Output of a DFT surrogate (not calculations)

Within ML-r²SCAN+rVV10, Sr2Au2SbAs (space group P-6m2) is found to have an energy width ΔE of the hyperbolic window of 0.00 eV.
Au2Ga (space group Pnma) was studied in ML-r2SCAN, where its energy width ΔE of the hyperbolic window equals 0.00 eV.
Within ML-r2SCAN, Ca3Y4Zn2In2Ge8Au6 (space group Cm) is found to have an energy width ΔE of the hyperbolic window of 0.00 eV.
U4HfN4 (space group R-3m) was studied in ML-r²SCAN+rVV10, where its energy width ΔE of the hyperbolic window equals 0.00 eV.
Mg4In4GaSn10N (space group C2/m) was studied in ML-r2SCAN, where its energy width ΔE of the hyperbolic window equals 0.00 eV.
Within ML-r2SCAN, HfZrMn7Pd3 (space group P21/m) is found to have an energy width ΔE of the hyperbolic window of 0.00 eV.
Pt5Ge2Si (space group Pbam) was studied in ML-r2SCAN, where its energy width ΔE of the hyperbolic window equals 0.00 eV.
Zn2Gd2Cu3 (space group R3m) was studied in ML-r2SCAN, where its energy width ΔE of the hyperbolic window equals 0.00 eV.
Within ML-r2SCAN, Ba6Ti3In3Ga16 (space group P6_3/mmc) is found to have an energy width ΔE of the hyperbolic window of 0.00 eV.
MgIr4Zn2Ga (space group P4/mmm) was studied in ML-r2SCAN, where its energy width ΔE of the hyperbolic window equals 0.00 eV.
Within ML-r2SCAN, SrGa4Sb3Au4 (space group Pm) is found to have an energy width ΔE of the hyperbolic window of 0.00 eV.
Hf4MgCo4N2 (space group R-3m) was studied in ML-r2SCAN, where its energy width ΔE of the hyperbolic window equals 0.00 eV.